Neural-network predictions for real and hypothetical materials

When Hg2AuF6 (space group P-1) is calculated with ML-r²SCAN, the electronic permittivity by r2SCAN is 3.62.